In place of calculations or measurements, all entries below give a machine-learned model's estimate of what the named method would yield. Some random noise has been added.

For the binding energy for the Ti_i defect immediately neighbouring a single Cu atom replacing Ge in Ge (remark: all defects neutral), the estimated HSE06 value is 2.2 eV.
Estimated r2SCAN bulk-to-interface transfer energy (dopant energy at the best interface site minus that in the semiconductor) for the Ga-on-Si substitution at the interface of Ni2Si on SiGe(001) (remark: an idealized interface): -0.19 eV.
Density functional theory with estimated HSE06 puts the defect binding energy (pair and separate parts all uncharged, positive means bound) for a pair of adjacent defects in GaP comprising one Nb atom in place of a host Ga atom and the Pd_i defect at 0.9 eV.
According to estimated r2SCAN, the segregation energy (negative when the best interface site is more stable than a site inside the semiconductor) for the N-on-Si substitution in the interfacial region of PtGe/Si(111) (remark: an idealized interface) equals -1.6 eV.
Property: work of adhesion (energy per area to part the interface into relaxed surfaces, leaving the impurity where the energy is lower); system: Ca(001) on β-gallia-type Ga2O3(100) with 9.1 atoms/nm² of B between them (remark: this method failed a lab check: a work of adhesion's change between two substrates); estimated r2SCAN+rVV10 value: 1.39 J/m2.
Result for one Bi atom in place of a host Se atom and one Ru atom in an interstitial position on neighbouring sites in bulk 2H-WSe2, estimated HSE06 level, pairing energy (isolated neutral defects minus neutral pair, positive if bound): 1.10 eV.
For the pair binding energy of Ta substituting for Si and the Cr-on-Si substitution side by side in Si2N2O (Cmc21) (remark: all defects neutral), estimated HSE06 yields 4.5 eV.
Note on the V3Ge/Si(111) interface with the Mn interstitial (remark: an idealized interface): segregation energy per dopant atom with estimated r2SCAN is about -3.18 eV.
Density functional theory with estimated HSE06 puts the total complex binding energy (summed formation energies of the neutral constituents minus that of the neutral cluster) for the vacancy-centred Al2V cluster in germanium at about 1.1 eV.
Note that the estimated HSE06 defect-pair binding energy (all species neutral, positive for attraction) for the nearest-neighbour pair of one F atom in place of a host Si atom and Au on the Si sublattice in silicon is 1.9 eV.
With estimated HSE06, the binding energy (cost of moving the two defects far apart, all species neutral) for the 1NN complex of substitutional Zn on the B site with a vacant As site in zinc-blende BAs is 2.3 eV.
In the case of Nb(110) on tetragonal zirconia-type ZrO2(101) with N at 0.44 monolayer coverage trapped beneath the film (remark: this method failed a lab check: a work of adhesion's change between two substrates), the work of separation (relaxed, with the impurity staying on whichever surface gives the lower energy) from estimated r2SCAN+rVV10 is 2.0 J/m2.
The value we adopt for the estimated HSE06 pair stabilization energy (energy saved by combining two neutral defects into a neutral complex) of Te at a site normally held by O and the Al-on-La substitution on neighbouring sites in La2O3 is about 1.29 eV.
